Estimated by a model fitted to DFT

film of Mo3B2(100) on vanadium monoboride (010)
functional: surrogate r2SCAN+rVV10
ideal work of separation: 6.76 J/m2

P-62m TaN(10-11) on Pm-3m TmTl(110)
functional: surrogate r2SCAN+rVV10
ideal work of separation: 2.62 J/m2

film of calcium pyrotantalate (100) on silica(001) (P41212)
functional: surrogate r2SCAN+rVV10
ideal work of separation: 2.6 J/m2

film of TiRu(111) on Pt2B(0001)
functional: surrogate r2SCAN+rVV10
ideal work of separation: 4.1 J/m2

film of RbNdS2(10-14) on dicalcium silicate (010)
functional: surrogate r2SCAN+rVV10
ideal work of separation: 0.86 J/m2

I41/amd WB(001) on Fm-3m SrSe(100)
functional: surrogate r2SCAN+rVV10
remark: this method failed a lab check: work of separation
ideal work of separation: 0.98 J/m2

film of lutetium(10-10) on dicobalt silicide (100)
functional: surrogate r2SCAN+rVV10
ideal work of separation: 4.67 J/m2

film of Ir2Si(001) on Ta3AlC2(0001)
functional: surrogate r2SCAN+rVV10
ideal work of separation: 5.41 J/m2

Cmcm Pd3Te2(021) on Pnma IrGe(001)
functional: surrogate r2SCAN+rVV10
ideal work of separation: 2.13 J/m2

P6/mmm AlB2(0001) on Fm-3m NaCl(100)
functional: surrogate r2SCAN+rVV10
remark: this method failed a lab check: work of separation
ideal work of separation: 0.31 J/m2

film of niobium diarsenide (001) on AlInAs2(100) [zincblende (110)]
functional: surrogate r2SCAN+rVV10
remark: this method failed a lab check: work of separation
ideal work of separation: 1.52 J/m2

film of Cu2SnTe3(121) on palladium silicide (11-21)
functional: surrogate r2SCAN+rVV10
ideal work of separation: 1.39 J/m2

film of SrIn2P2(0001) on barium telluride (100)
functional: surrogate r2SCAN+rVV10
ideal work of separation: 0.77 J/m2

film of magnesium aluminate (110) on cubic strontium zirconate (110)
functional: surrogate r2SCAN+rVV10
ideal work of separation: 2.89 J/m2

film of trititanium aluminide (0001) on tantalum nitride (11-20) (P-6m2)
functional: surrogate r2SCAN+rVV10
ideal work of separation: 4.74 J/m2

film of thallium(III) fluoride (010) on magnesium hydride (100)
functional: surrogate r2SCAN+rVV10
ideal work of separation: 2.32 J/m2

film of trigonal lanthanum oxide (0001) on Sr4P2O(110)
functional: surrogate r2SCAN+rVV10
ideal work of separation: 0.55 J/m2

film of zinc oxide (0001)A on strontium zinc oxide (001)
functional: surrogate r2SCAN+rVV10
ideal work of separation: 2.25 J/m2

lead(111)–Sn-terminated titanium tin carbide (0001) interface
functional: surrogate r2SCAN+rVV10
remark: this method has passed no lab check, and failed one on pairs that react
ideal work of separation: 1.14 J/m2

Na(110) on Si-ended La2SiO5(010) (X1 oxyorthosilicate structure)
functional: surrogate r2SCAN+rVV10
remark: this method failed a lab check: a work of adhesion's change between two substrates
ideal work of separation: 0.62 J/m2

Y(0001) on ZnTiO3(0001) (ilmenite structure)
functional: surrogate r2SCAN+rVV10
remark: this method failed a lab check: a work of adhesion's change between two substrates
ideal work of separation: 2.78 J/m2

film of yttrium diboride (11-20) on titanium carbide (100)
functional: surrogate r2SCAN+rVV10
ideal work of separation: 2.3 J/m2

aluminum(001)–4H-structured silicon carbide (10−10) interface
functional: surrogate r2SCAN+rVV10
remark: this method failed its lab check
ideal work of separation: 2.95 J/m2

Fd-3m LuIr2(100) on Pm-3n Nb3Ge(100)
functional: surrogate r2SCAN+rVV10
ideal work of separation: 5.27 J/m2